Machine-learning estimates, not calculations

Within estimated r²SCAN+rVV10, I4/mmm KAgO(101) on P42/mnm ZnF2(101) is found to have a work of separation W_sep of 0.81 J/m^2.
Within estimated r²SCAN+rVV10, a film of pyrite-type PdAs₂(100) on orthorhombic RuP₂(101) (remark: this method failed a lab check: work of separation) is found to have a work of separation W_sep of 2.65 J/m^2.
Within estimated r²SCAN+rVV10, a film of orthorhombic LaScO₃(100) on half-Heusler YPtSb(110) is found to have a work of separation W_sep of 1.12 J/m^2.
a film of tetragonal Zr₃Te(110) on cubic YB₆(110) was studied in estimated r²SCAN+rVV10, where its work of separation W_sep equals 4.66 J/m^2.
Within estimated r²SCAN+rVV10, a film of rhombohedral In₆WO₁₂(0001) on trigonal PtS₂(0001) is found to have a work of separation W_sep of 0.36 J/m^2.
Within estimated r²SCAN+rVV10, a film of cubic GaSb(110) on cubic Cu₃VS₄(110) is found to have a work of separation W_sep of 0.73 J/m^2.
a film of monoclinic Pt₆Si₅(001) on orthorhombic BaAg₂(011) was studied in estimated r²SCAN+rVV10, where its work of separation W_sep equals 1.92 J/m^2.
Within estimated r²SCAN+rVV10, a film of tetragonal Ba₄Sb₂O(001) on tetragonal LaOCl(001) is found to have a work of separation W_sep of 0.26 J/m^2.
Within estimated r²SCAN+rVV10, Nb(110) on LiTaO3(11−20) (lithium niobate structure) (remark: this method failed a lab check: a work of adhesion's change between two substrates) is found to have a work of separation W_sep of 2.32 J/m^2.
a film of β-W(100) on cubic TaN(100) was studied in estimated r²SCAN+rVV10, where its work of separation W_sep equals 4.01 J/m^2.
the Pt₃Sn(111)/RhSi(001) interface was studied in estimated r²SCAN+rVV10 (remark: this method has passed no lab check, and failed one on pairs that react), where its work of separation W_sep equals 2.76 J/m^2.
a film of C15 NdMg₂(111) on cubic SrSe(100) was studied in estimated r²SCAN+rVV10 (remark: this method failed a lab check: work of separation), where its work of separation W_sep equals 0.82 J/m^2.